Surrogate-model predictions

- I4/mcm Ta5Si3 (211) grown on P4/mmm CoPt (100): estimated r²SCAN+rVV10 interface separation energy 4.78 J/m^2
- Pm-3m HoHg (110) grown on I4/mmm BaO2 (001): estimated r²SCAN+rVV10 (remark: this method failed a lab check: work of separation) interface separation energy 3.52 J/m^2